Machine-learning estimates, not calculations

* cubic Ir(110)/tetragonal Hf3Si2(100) interface: estimated r²SCAN+rVV10 work of interfacial separation 6.02 J m-2
* cubic MgPd(100)/trigonal BaMg2As2(10-11) interface: estimated r²SCAN+rVV10 (remark: this method failed a lab check: work of separation) work of interfacial separation 1.55 J m-2
* Al3Sc(111)/B-terminated aluminium diboride-type YB2(0001) interface: estimated r²SCAN+rVV10 (remark: this method has passed no lab check, and failed one on pairs that react) work of separation (WoS) 4.34 J m-2
* cubic Ag(100)/tetragonal V5Si3(100) interface: estimated r²SCAN+rVV10 work of interfacial separation 2.66 J m-2
* Fd-3m Si(100) on P4/nmm CaHCl(001): estimated r²SCAN+rVV10 work of interfacial separation 0.38 J m-2
* R-3m HgIn(01-12) on Pm-3m HoTl(100): estimated r²SCAN+rVV10 work of interfacial separation 2.15 J m-2
* Fm-3m Ag(100) on C2/c GdNbO4(22-1): estimated r²SCAN+rVV10 (remark: this method failed a lab check: work of separation) work of interfacial separation 0.84 J m-2
* cubic LaSn3(100)/tetragonal SnO(001) interface: estimated r²SCAN+rVV10 (remark: this method failed a lab check: work of separation) work of interfacial separation 0.73 J m-2
* P4mm BaTiO3(110) on I-42d MgGeAs2(110): estimated r²SCAN+rVV10 work of interfacial separation 1.26 J m-2
* cubic V3Sb(111)/cubic Fe3Si(111) interface: estimated r²SCAN+rVV10 work of interfacial separation 5.41 J m-2
* Y(0001)/molybdenum disilicide-type WSi2(001) interface: estimated r²SCAN+rVV10 (remark: this method has passed no lab check, and failed one on pairs that react) work of separation (WoS) 3.91 J m-2
* cubic NiAl(110)/cubic Ta3Al2C(110) interface: estimated r²SCAN+rVV10 work of interfacial separation 3.55 J m-2
* orthorhombic SrSn(010)/orthorhombic Ag5SbS4(110) interface: estimated r²SCAN+rVV10 (remark: this method failed a lab check: work of separation) work of interfacial separation 0.94 J m-2
* cubic Li(110)/cubic PbS(100) interface: estimated r²SCAN+rVV10 (remark: this method failed a lab check: work of separation) work of interfacial separation 1.42 J m-2
* cubic Ir2P(100)/cubic Sc3InN(100) interface: estimated r²SCAN+rVV10 work of interfacial separation 4.73 J m-2
* tetragonal In(101)/tetragonal TiAl(001) interface: estimated r²SCAN+rVV10 work of interfacial separation 3.01 J m-2
* rhombohedral Ni3Se2(01-12)/cubic InP(110) interface: estimated r²SCAN+rVV10 (remark: this method failed a lab check: work of separation) work of interfacial separation 1.36 J m-2
* Ga(010)/TiO2(001) (anatase type) interface: estimated r²SCAN+rVV10 (remark: this method failed a lab check: a work of adhesion's change between two substrates) work of separation (WoS) 0.7 J m-2
* cubic Ti3AlC(100)/cubic PdCu3(100) interface: estimated r²SCAN+rVV10 work of interfacial separation 3.54 J m-2
* cubic ZnSe2(110)/rhombohedral B6As(10-11) interface: estimated r²SCAN+rVV10 work of interfacial separation 2.17 J m-2
* R-3m Bi(0001) on Pm-3m CsCl(110): estimated r²SCAN+rVV10 (remark: this method failed a lab check: work of separation) work of interfacial separation 0.24 J m-2
* orthorhombic Cu2GeTe3(101)/cubic Co(100) interface: estimated r²SCAN+rVV10 work of interfacial separation 2.17 J m-2
* cubic MgS(100)/trigonal Er2O2Se(01-11) interface: estimated r²SCAN+rVV10 work of interfacial separation 1 J m-2
* hexagonal WC(10-11)/tetragonal Sn(100) interface: estimated r²SCAN+rVV10 work of interfacial separation 2.63 J m-2
* hexagonal Zn(0001)/hexagonal LiPd(10-10) interface: estimated r²SCAN+rVV10 work of interfacial separation 2.66 J m-2
* Pnma TiSi(110) on Pm-3m BaZrO3(110): estimated r²SCAN+rVV10 (remark: this method failed a lab check: work of separation) work of interfacial separation 1.85 J m-2
* Fm-3m K2Se(110) on R-3m NaScO2(10-14): estimated r²SCAN+rVV10 work of interfacial separation 0.39 J m-2
* tetragonal Mo5Ge3(110)/orthorhombic BaGeO3(001) interface: estimated r²SCAN+rVV10 (remark: this method failed a lab check: work of separation) work of interfacial separation 1.13 J m-2
* cubic PrH2(111)/tetragonal Nb4O5(201) interface: estimated r²SCAN+rVV10 work of interfacial separation 1.85 J m-2
* Fm-3m Pt(111) on Pm-3m TlCl(100): estimated r²SCAN+rVV10 (remark: this method failed a lab check: work of separation) work of interfacial separation 0.82 J m-2
* tetragonal CuAl2(110)/InSe(0001) [P-6m2] interface: estimated r²SCAN+rVV10 (remark: this method failed a lab check: work of separation) work of interfacial separation 0.47 J m-2
* P-3m1 PdTe2(0001) on R-3m Pt3Te4(0001): estimated r²SCAN+rVV10 work of interfacial separation 0.67 J m-2